A fitted model's guesses for known or invented materials:

tantalum dioxide fluoride (TaO₂F) (space group R3̄m, No. 166) by ML-DD-RSH-CAM with spin-orbit coupling -> predicted band gap 6.47 eV
(102)-oriented intermetallic Rh₅Zn₂Al surface (space group I4/mmm, No. 139) by ML-r2SCAN+rVV10 -> work function 4.77 eV